Estimates, from a fitted model

For each compound: ML-estimated volume per atom [Å³/atom]; ML-estimated thermal conductivity κ [W/(m K)]
NaCo2P2HO8 is 10.89 2.53
BaMn3V2H2O10 is 12.25 2.02
CaHfSb2O8 is 12.38 4.46
GdCoO3 is 10.54 5.6
IN is 27.8 2.59
Bi9RhSe4 is 29.3 0.61
InKO2 is 14.34 5.9
Ba2CaSeO6 is 13.98 3.01